Estimates for ideal, clean interfaces

| Crystal | Theory | Work of separation [J m⁻²] |
|---|---|---|
| fcc Cu(100)/tetragonal Cr5B3(112) interface | ML-estimated r2SCAN+rVV10 | 3.72 |